* Pt4AgF14 [P21/c]: ML-hybrid DFT (HSE06) mass per unit volume 7.22 g/cm3
* TaW3N6 [P-31m]: ML-DFT (r2SCAN) ħω_p (max) 2.65 eV
* YOF [P4/nmm]: ML-r2SCAN and HSE06 frequency of the strongest IR mode 360 1/cm
* CoFeV2N [P4/mmm]: ML-DFT (r2SCAN) μ_0M_s 0.552 T
* NbAlO4 [Cmmm]: ML-DFT (r2SCAN) speed of sound (transverse waves) 5.01 km/s
* Co9FeV6Al3Mg3 [P-42m]: ML-DFT (r2SCAN) FM stabilisation energy against the most favourable competing order 0 meV per magnetic atom
* ZnCu2O2 [C2/c]: ML-DFT (r2SCAN) separation of the two highest valence bands in the VBM spin channel 0.060 eV
* Ta4FeGeBAu [I-4m2]: ML-DFT (r2SCAN) ε″ (interband, 0.5 eV) 59